Estimates for ideal, clean interfaces

crystal & functional & remark & work of separation [J/m²] \\
\hline
I4/mmm Pa(110) on Immm RbO(001) & estimated r2SCAN+rVV10 & this method failed a lab check: work of separation & 1 \\
cubic SrMg(110)/tetragonal Zr$_{3}$Te(110) interface & estimated r2SCAN+rVV10 & - & 1.9 \\